Rough figures, taken from calculations and perturbed at random

Crystal  Symmetry  System  Theory  Remark  Result
hexagonal GaN  -  interstitial F atom complexed with Sc incorporated on the Ga sublattice  approximate hybrid DFT (HSE06)  Sc_Ga–F_i(+1) can rearrange into a lower defect; Sc_Ga–F_i can rearrange into a lower defect; the host may rearrange around Sc_Ga–F_i(+1); F_i can rearrange into a lower defect  Eb (positive means attraction) for Sc_Ga^{0} + F_i^{1+} -> (Sc_Ga-F_i)^{1+} 0.85 eV
wurtzite ZnO  -  Zn vacancy complexed with F incorporated on the O sublattice  approximate hybrid DFT (HSE06)  -  Eb (positive means attraction) for F_O^{1+} + V_Zn^{1-} -> (F_O-V_Zn)^{0} 1.19 eV
α-Al2O3  R-3c  Zr incorporated on the Al sublattice complexed with Y incorporated on the Al sublattice  approximate hybrid DFT (HSE06)  some electrons of Y_Al–Zr_Al(-2) may be the host's own  Eb (positive means attraction) for Y_Al^{0} + Zr_Al^{1-} + e⁻ -> (Y_Al-Zr_Al)^{2-} 1.31 eV
diamond cubic Si  Fd-3m  Te substitutional complexed with an Al substitutional  approximate hybrid DFT (HSE06)  -  Eb (positive means attraction) for EF = Ev + Eg/2 1.55 eV
monoclinic HfO2  -  Si incorporated on the Hf sublattice complexed with Si incorporated on the Hf sublattice  approximate hybrid DFT (HSE06)  -  Eb (positive means attraction) for Fermi level at the host's own trapped hole's level 0.53 eV